Output of a DFT surrogate for possibly hypothetical materials (not simulated directly).

formula; symmetry; system; theory; remark; result
Si5P6H16C20O33; Cc, no. 9; -; ML-DFT-HSE06; -; predicted band-gap energy 4.9 eV
amorphous Ti30B25Bi23Te22 oxide; -; -; ML-r2SCAN+rVV10; a learned potential made the glass; elastic modulus 59 GPa
stack of two VTe3 monolayers; -; -; ML-r2SCAN+rVV10; this method failed a lab check; interfacial work of separation 0.38 J m-2
Ti3Ni on amorphous ZrO2; -; -; ML-DFT-r2SCAN; a learned potential made the glass; rigid work of separation 4.3 J m-2
amorphous Al72Si18Ca10 oxynitride with 24% N; -; -; ML-r2SCAN+rVV10; a learned potential made the glass; elastic modulus 149 GPa
amorphous S68Mg20Zr12 oxide; -; -; ML-r2SCAN with HSE06's shift; "a learned potential made the glass; this method failed a lab check"; predicted optical band gap E_g from the Tauc plot 5.7 eV
Zr4SiSn4Ge3O24; C2/m, no. 12; 300 K; ML-DFT-r2SCAN; -; lattice contribution to thermal conductivity in the isotopically pure limit 11 W/mK
NbNiPt5; P4/mmm, no. 123; -; ML-DFT-r2SCAN; -; predicted band-gap energy 0.0 eV